{"formula": "In2O3", "sg": "Ia-3", "case": "Ni on In's site", "xc": "ML-DFT-r2SCAN", "remark": "further charges may be stable", "(0/−1) level relative to the valence band maximum [eV]": 1.87}
{"formula": "DyBi2O4I", "sg": "P4/mmm", "case": "Ge at the Bi position (Ge(Bi))", "xc": "ML-r²SCAN with HSE06 band edges", "remark": "further charges may be stable; 4f levels left out", "(0/−1) level relative to the valence band maximum [eV]": 1.20}
{"formula": "K2CO3", "sg": "C2/c", "case": "Ni at the O position (Ni(O))", "xc": "ML-r²SCAN with HSE06 band edges", "remark": "further charges may be stable", "(0/−1) level relative to the valence band maximum [eV]": 4.14}
{"formula": "Cu6Sb2Mo3WO18", "sg": "P2/c", "case": "N at the O position (N(O))", "xc": "ML-r²SCAN with HSE06 band edges", "remark": "further charges may be stable", "(0/−1) level relative to the valence band maximum [eV]": 0.42}